1. tetragonal MoC (I4₁md): ML-r2SCAN, quasi-harmonic to first order mean linear thermal expansion at 300 K by r2SCAN 3.9 10⁻⁶/K
2. monoclinic NaNbO₂ (P2₁/m): ML-DFT-r2SCAN mean lattice thermal conductivity with one isotope of each element at 300 K by the Boltzmann equation in r2SCAN 18.2 W/(m K)
3. tetragonal HfTiAg (P4/nmm): ML-DFT-r2SCAN estimated band gap 0.00 eV
4. orthorhombic ScTaO₄ (Cmmm): ML-G0W0 with spin-orbit coupling estimated band gap 4.59 eV
5. tetragonal Na₂CeSb₂S₆ (P4̄2₁c): ML-DFT-r2SCAN shear modulus 16.6 GPa
6. CoAl(110) on top of wolframite-structured ZnWO₄(010): ML-r2SCAN+rVV10 with HSE06 band edges electron barrier 0.45 eV
7. cubic GaCo₅Se₈ (F4̄3m): ML-DFT-r2SCAN plasma frequency 1.20 eV
8. Ti3InN2 (Cmcm), (332) surface: ML-DFT-r2SCAN work function 3.70 eV
9. tetragonal ordered CeSb₀.₅P₀.₅ (I4₁/amd), (001) face: ML-DFT-r2SCAN work function 3.51 eV
10. Ti(0001) on top of Pt-ended delafossite-structured PtCoO₂(0001): ML-r2SCAN+rVV10 (remark: this method failed a lab check) work of separation 6.59 J/m²
11. MgAl4NiB4O14 (P21/m): ML-r2SCAN+U+rVV10 estimated band gap 4.33 eV
12. Zn₃Mo on amorphous HfO₂: ML-DFT-r2SCAN (remark: a learned potential made the glass; this method failed a lab check) effective work function 3.81 eV
13. LaGa2 on Ga2AsSb(001): ML-DFT-r2SCAN interface energy 0.14 J/m²
14. hexagonal SrSn₂ (P6₃/mmc): ML-DFT-r2SCAN phonon-limited resistivity at 300 K 49 μΩ cm
15. TaNb3In2C2 (P3m1): ML-DFT-PBEsol bulk modulus 177 GPa
16. tetragonal Zn₅TeMoIr₂Au₃ (I4mm): ML-DFT-r2SCAN shear modulus 43.4 GPa
17. orthorhombic BaPrYO₄ (P2₁2₁2₁): ML-DFT-r2SCAN shear modulus 54 GPa
18. non-crystalline Al₀.₇₇Mg₀.₁₆Si₀.₀₇O₁.₄₅₅: ML-r2SCAN+rVV10 (remark: a learned potential made the glass) density 3.05 g/cm³
19. Al(001) on top of sinoite-structured Si₂N₂O(110): ML-r2SCAN+rVV10 with HSE06 band edges electron barrier 3.77 eV
20. monoclinic SrHf₂O₅ (Cc), (110) face: ML-DFT-r2SCAN surface energy 1.29 J/m2
21. non-crystalline La₀.₄₁Nb₀.₃₇Zr₀.₂₂O₁.₉₈: ML-r2SCAN+rVV10 (remark: a learned potential made the glass) density 5.56 g/cm³
22. HfSi2O6 (P42/mnm), Si and Hf on each other's sites, charge: 0: ML-DFT-r2SCAN energy to exchange two nearby atoms 2.28 eV
23. Zn4SeS3 (R3m), Al on Zn's site, in the growth that favours it most: ML-r2SCAN with HSE06 band edges (remark: further charges may be stable) formation energy with Fermi level in mid gap -0.15 eV
24. rhombohedral Zn₃Lu₄O₉ (R3): ML-DFT-HSE06 electronic permittivity 3.60